Machine-learning estimates, not calculations

ZrPtGe(001) [Pnma]/W$_{2}$B(001) [I4/mcm] interface by ML-r2SCAN+rVV10 -> W$_{sep}$ 4.38 J m⁻²
SrMg(110) [Pm$\bar{3}$m]/PbS(110) [Fm$\bar{3}$m] interface by ML-r2SCAN+rVV10 (remark: this method failed a lab check: work of separation) -> W$_{sep}$ 1.3 J m⁻²
NbO(100) [Pm$\bar{3}$m]/Tc(10$\bar{1}$1) [P6$_{3}$/mmc] interface by ML-r2SCAN+rVV10 -> W$_{sep}$ 4.81 J m⁻²
TmMg(110) [Pm$\bar{3}$m]/Zr$_{2}$Se(100) [Pnnm] interface by ML-r2SCAN+rVV10 -> W$_{sep}$ 1.96 J m⁻²